Neural-network predictions for real and hypothetical materials:

1. a-Zn0.56W0.21Si0.13Ge0.1O1.65: ML-r2SCAN+rVV10 (remark: a learned potential made the glass) Young's modulus 65 GPa
2. amorphous Nb61La39 oxide: ML-r2SCAN+rVV10 (remark: a learned potential made the glass) Young's modulus 74 GPa
3. a-Zr0.48Hf0.28Pb0.24O1.76: ML-r2SCAN+rVV10 (remark: a learned potential made the glass) Young's modulus 96 GPa
4. amorphous gallium hafnium scandium oxynitride (Hf/(Ga+Hf+Sc) = 0.24, Sc/(Ga+Hf+Sc) = 0.17, N/(N+O) = 0.46): ML-r2SCAN+rVV10 (remark: a learned potential made the glass) Young's modulus 135 GPa
5. amorphous Ga42Zn41Al17 oxide: ML-r2SCAN+rVV10 (remark: a learned potential made the glass) Young's modulus 103 GPa
6. amorphous aluminum calcium oxynitride (Ca/(Al+Ca) = 0.2, N/(N+O) = 0.11): ML-r2SCAN+rVV10 (remark: a learned potential made the glass) Young's modulus 130 GPa
7. a-W0.32Si0.25C0.43 (2.755 g/cc): ML-r2SCAN+rVV10 (remark: a learned potential made the glass) Young's modulus 285 GPa
8. amorphous Ge57Mo23Ti15Ta5 oxide: ML-r2SCAN+rVV10 (remark: a learned potential made the glass) Young's modulus 47.9 GPa
9. a-In0.13Ge0.16As0.03Se0.68: ML-r2SCAN+rVV10 (remark: a learned potential made the glass) Young's modulus 19.2 GPa
10. amorphous Cu42Zr16Ni15P27: ML-DFT-r2SCAN (remark: a learned potential made the glass; the modulus is about 15% above a fully relaxed glass's) Young's modulus 115 GPa
11. a-Ge0.4As0.31S0.29: ML-r2SCAN+rVV10 (remark: a learned potential made the glass) Young's modulus 41.2 GPa
12. Co0.74Ta0.26 metallic glass: ML-DFT-r2SCAN (remark: a learned potential made the glass; the modulus is about 15% above a fully relaxed glass's) Young's modulus 171 GPa
13. amorphous Al54Hf20Sr17Zr9 oxide: ML-r2SCAN+rVV10 (remark: a learned potential made the glass) Young's modulus 116 GPa
14. a-As0.03Sb0.6Te0.2Se0.17: ML-r2SCAN+rVV10 (remark: a learned potential made the glass) Young's modulus 25.5 GPa
15. a-Al0.79La0.21O1.5: ML-r2SCAN+rVV10 (remark: a learned potential made the glass) Young's modulus 120 GPa
16. amorphous Si14Ge12Te58S16: ML-r2SCAN+rVV10 (remark: a learned potential made the glass) Young's modulus 17.6 GPa
17. amorphous Sn57Al39Ga4 oxide: ML-r2SCAN+rVV10 (remark: a learned potential made the glass) Young's modulus 146 GPa
18. Hf0.67Cu0.21Co0.12 metallic glass: ML-DFT-r2SCAN (remark: a learned potential made the glass; the modulus is about 15% above a fully relaxed glass's) Young's modulus 90 GPa
19. amorphous Co49Zr41In10 oxide: ML-r2SCAN+rVV10 (remark: a learned potential made the glass) Young's modulus 119 GPa
20. a-Sn0.36Si0.28In0.25Ga0.11O1.82: ML-r2SCAN+rVV10 (remark: a learned potential made the glass) Young's modulus 99 GPa
21. amorphous Ge55Ga13Se16Te16: ML-r2SCAN+rVV10 (remark: a learned potential made the glass) Young's modulus 52.0 GPa
22. amorphous Fe70Zn23Ta7: ML-DFT-r2SCAN (remark: a learned potential made the glass; the modulus is about 15% above a fully relaxed glass's) Young's modulus 128 GPa
23. a-Nb0.49Te0.37Hf0.14O2.25: ML-r2SCAN+rVV10 (remark: a learned potential made the glass) Young's modulus 66 GPa
24. a-Hf0.6Ta0.33Ba0.07O2.1: ML-r2SCAN+rVV10 (remark: a learned potential made the glass) Young's modulus 119 GPa
25. amorphous Y39B38Na13Ba10 oxynitride with 34% N: ML-r2SCAN+rVV10 (remark: a learned potential made the glass) Young's modulus 70 GPa
26. a-Ga0.5In0.35Zn0.15Ox: ML-r2SCAN+rVV10 (remark: a learned potential made the glass) Young's modulus 108 GPa
27. amorphous In0.5Sn0.21Al0.15Zn0.14Ox: ML-r2SCAN+rVV10 (remark: a learned potential made the glass) Young's modulus 115 GPa
28. amorphous hafnium silicon oxynitride (Si/(Hf+Si) = 0.14, N/(N+O) = 0.29): ML-r2SCAN+rVV10 (remark: a learned potential made the glass) Young's modulus 154 GPa
29. amorphous Al45Hf36Y19 oxynitride with 19% N: ML-r2SCAN+rVV10 (remark: a learned potential made the glass) Young's modulus 145 GPa
30. amorphous Ti64Hf36 oxide: ML-r2SCAN+rVV10 (remark: a learned potential made the glass) Young's modulus 133 GPa
31. amorphous Ge48Si14Se38: ML-r2SCAN+rVV10 (remark: a learned potential made the glass) Young's modulus 44.8 GPa
32. a-Si0.49Y0.29Hf0.17Al0.05O1.83: ML-r2SCAN+rVV10 (remark: a learned potential made the glass) Young's modulus 95 GPa